ML-r2SCAN+rVV10 with HSE06 band edges predicts that the point defect Ga_C in C₂₀H₁₈O in No. 2 (optimal growth conditions for forming the defect) (remark: further charges may be stable) has a formation energy with the Fermi level at midgap of 3.7 eV. ML-r2SCAN+rVV10 with HSE06 band edges predicts that the point defect V_Re in RbRe₃Se₄Cl₂ in No. 2 (optimal growth conditions for forming the defect) (remark: further charges may be stable) has a formation energy with the Fermi level at midgap of 2.7 eV. ML-r2SCAN+rVV10 with HSE06 band edges predicts that the point defect V_Se in Ag₂SnSe₂S in No. 36 (optimal growth conditions for forming the defect) (remark: further charges may be stable) has a formation energy with the Fermi level at midgap of 0.9 eV. ML-r2SCAN with HSE06 band edges gives the point defect Li_P in In₄AlP₅ in No. 82 (optimal growth conditions for forming the defect) (remark: further charges may be stable) a formation energy with the Fermi level at midgap of 2.0 eV. an ML model of the study of a defect (r2SCAN+rVV10, against HSE06's band edges, with one trapped carrier's self-interaction removed) gives the point defect La_Sr in Sr₃Se₂Br₂ in No. 166 (remark: further charges may be stable) a ΔHf of the defect at EF = E_VBM + Eg/2 in its most favorable growth limit of -0.6 eV. ML-r2SCAN with HSE06 band edges predicts that the point defect V_Zn in Cd₂Zn₃Se₅ in No. 10 (optimal growth conditions for forming the defect) (remark: further charges may be stable) has a formation energy with the Fermi level at midgap of 1.1 eV. ML-r2SCAN+rVV10 with HSE06 band edges gives the point defect Zn_Ag in AgZnInSe₃ in No. 8 (optimal growth conditions for forming the defect) (remark: further charges may be stable) a formation energy with the Fermi level at midgap of 0.2 eV. ML-r2SCAN with HSE06 band edges predicts that the point defect V_Al in GaAlO₃ in No. 33 (optimal growth conditions for forming the defect) (remark: further charges may be stable) has a formation energy with the Fermi level at midgap of 3.6 eV.